These notes report only estimates from a machine-learned model of what the named methods would give, not calculations or measurements. Some random noise has been added.

Going by ML-estimated r²SCAN, the separation energy per unit area (after relaxation, impurity kept on the side that minimizes the energy) for the interface between Pd (001) and PtCoO2 (01-12) (delafossite type) containing 1/3 ML of magnesium (remark: not checked against measurements) should be about 1.8 J m⁻².
Based on ML-estimated r²SCAN, the relaxed separation energy per unit area for a layer of RuAl (110) on a substrate of CaF2 (110) (fluorite type) with 3.6e14 atoms/cm² of sulfur sandwiched between them (remark: not checked against measurements) is estimated at about 0.2 J m⁻².
In ML-estimated r²SCAN, the impurity-modified work of separation associated with Hf-terminated SrHfO3 (101) (orthorhombic perovskite type) covered first with an amount of sulfur equivalent to 0.62 ML and then with Rh (111) (remark: not checked against measurements) is about 0.2 J m⁻².
Method: ML-estimated r²SCAN; property: work of separation (relaxed separated slabs minus the joined interface, per unit area, with the impurity on its preferred side); structure: a film of Ni (111) on AlN (10-10) (wurtzite type) with fluorine impurities at 4.9e14 cm⁻² at the interface (remark: not checked against measurements); value: 1.5 J m⁻².
With ML-estimated r²SCAN, the interfacial work of separation (both surfaces relaxed, impurity retained by the one that binds it more strongly) for CuPd (110)/HfO2 (101) (tetragonal zirconia structure) with 0.86 ML of sulfur between film and substrate (remark: not checked against measurements) is about 0.23 J m⁻².
At the ML-estimated r2SCAN+rVV10 level, the relaxed film-substrate work of separation for NiAl (110) on Y-terminated YB2 (11-21) (aluminium diboride type) with sulfur at a coverage of 0.12 ML between them (remark: this method has passed no lab check, and failed one on pairs that react) is 1.16 J m⁻².
Here the work of adhesion (energy per area to part the interface into relaxed surfaces, leaving the impurity where the energy is lower) for Cu (111)/HfO2 (111) (baddeleyite structure) with 1.0e15 hydrogen atoms per square centimetre between film and substrate (remark: not checked against measurements) is given by ML-estimated r²SCAN as about 0.4 J m⁻².
The ML-estimated r2SCAN+rVV10 result for the work of separation of Bi (0001) on V-terminated V2AlC (0001) (211 MAX type) with phosphorus at an areal density of 13.9 nm^-2 trapped beneath the film (remark: this method has passed no lab check, and failed one on pairs that react) is about 0.42 J m⁻².
For Ir (001) on Y2O3 (110) (bixbyite type) with 0.40 ML of fluorine between them (remark: this method failed a lab check: a work of adhesion's change between two substrates), the ML-estimated r2SCAN+rVV10 film-substrate work of separation (including relaxation, with the impurity remaining on the surface where it is more stable) is 2.17 J m⁻².
